# Machine-learning estimates for real and hypothetical materials (not calculations)

When a ZnSe/Al0.125Ga0.875As0.1875P0.8125 heterostructure, (001) orientation, at the in-plane lattice constant of GaAs is calculated with ML-HSE06 + spin-orbit coupling (remark: this method failed a lab check), the Ev(ZnSe) - Ev(Al0.125Ga0.875As0.1875P0.8125) is -0.59 eV.